Formula & Space group & System & Theory & Remark & Result \\
\hline
orthorhombic Y$_3$GaTe$_2$ & Immm & - & ML-r²SCAN & - & elastic shear modulus 36.8 GPa \\
SrSe(100) grown on Sr$_3$As$_4$(110) & - & - & ML-r2SCAN+rVV10 & this method failed a lab check & work of separation 0.53 J/m^2 \\
tetragonal K$_2$RbH$_3$ & I4/mmm & - & ML-r2SCAN+rVV10 & - & electron effective mass m* 0.57 m_0 \\
film of YSn$_3$ on N-terminated diamond(110) & - & - & ML-r2SCAN with HSE06 band edges & this method failed a lab check & n-SBH 2.42 eV \\
73.4HfO$_2$–13Nb$_2$O$_5$–13.6CaO glass (mol%) & - & - & ML-r2SCAN+rVV10 & a learned potential made the glass & density (d) 7.55 g/cc \\
TaAs$_2$(100) on top of Gd$_3$ScS$_6$(110) [Cmc2$_1$] & - & - & ML-r2SCAN+rVV10 with HSE06 band edges & this method failed a lab check; 4f levels left out & n-SBH 0.95 eV \\
NiMo2O7 & P21 & (001) surface & ML-r2SCAN+U & - & ionization potential (IP) 8.74 eV \\
monolayer PdS2 on graphite & - & - & ML-r2SCAN+rVV10 & - & work of separation without relaxation 0.31 J/m^2 \\
Fe2VSn & Fm-3m & (111) surface & ML-r²SCAN & - & work function Φ 3.93 eV \\
ZnGeP$_2$(110) grown on Nb$_3$Pt(110) & - & - & ML-r2SCAN+rVV10 & this method failed a lab check & work of separation 3.53 J/m^2 \\
(11$\bar{2}$0) hexagonal NaGaMo$_3$S$_8$ surface & P6$_3$mc & - & ML-r2SCAN+U & - & ionization potential (IP) 5.25 eV \\
R-3m AgScO2(0001) on P-3m1 BaMg2As2(10-11) & - & - & ML-r2SCAN+rVV10 with HSE06 band edges & - & VBO (AgScO$_2$ relative to BaMg$_2$As$_2$) -1.28 eV \\
Pd$_3$S(001) on top of Lu$_2$Ti$_2$O$_7$(100) & - & - & ML-r2SCAN+rVV10 with HSE06 band edges & this method failed a lab check & n-SBH 1.43 eV \\
monoclinic BaLi$_2$PdF$_6$ & C2/m & - & ML-r²SCAN & - & electron effective mass m* 18.7 m_0 \\
MnFe4B3 & I4/mcm & (211) surface & ML-r²SCAN & - & E$_{surf}$ 2.70 J/m^2 \\
(3 1 1) orthorhombic LaMg$_5$Ga$_2$ surface & Amm2 & - & ML-r²SCAN & - & work function Φ 3.61 eV \\